Estimates, from a fitted model

For each compound: ML-estimated band gap [eV]; ML-estimated static permittivity; ML-estimated thermal conductivity [W/(m K)]
Mn0.72Fe0.28Sb2O4 | 2.23, 11.4, 2.0
barium praseodymium tin selenide Ba3Pr2SnSe8 | 1.94, 15.6, 0.56
KLaTe2O6 | 3.79, 12.0, 1.3
orthorhombic lanthanum gallium lutetium telluride La0.75Ga2.25LuTe6 (Pnnm, orthorhombic) | 0.60, 17.9, 0.68
manganese palladium sulfide Mn2PdS3 | 1.27, 16.4, 2.8
barium scandium terbium oxide Ba2Sc1.9Tb0.1O5 | 4.68, 17.9, 2.0
lithium aluminum gallium oxide LiAl0.2Ga0.8O2 | 5.68, 7.5, 8
SrLi2SiS4 | 4.34, 10.0, 2.3
Ca0.1Cd1.9O4Ge | 3.34, 9.7, 3.1
K2AuSbS4 | 2.05, 10.1, 0.73
ZnCu1.95Si0.5888Ge0.37Pt0.0512S4 | 2.46, 9.0, 1.9
tetragonal Se0.01Te0.99 (P-42_1m, tetragonal) | 0.36, 40.1, 1.7
Sn0.34Te0.28Pb0.66Se0.72 | 0.10, 350, 1.0
Na3NdGe2O7 | 4.67, 9.2, 1.9
CrPb1.9Mn0.1O5 (C2/m) | 1.91, 23.6, 1.3
K2B7H5O14 | 6.74, 5.1, 2.1
Sr2Cu2Zr0.8P0.2S5 | 1.61, 19.1, 0.9
NaAl5O8 | 6.60, 8.1, 5.1
Cs1.5Tl0.5NaScI6 | 2.67, 8.1, 0.34
potassium cadmium gallium sulfide KCd4Ga5S12 | 2.94, 9.5, 1.7
Nb0.81Mg0.19O2 | 1.35, 26.8, 2.2
SmMgAs0.99P0.01O | 2.00, 19.9, 3.8
rubidium calcium gallium fluoride RbCaGaF6 | 9.11, 6.5, 2.2
Ge0.04Pb0.96Se0.9S0.1 | 0.26, 254, 1.1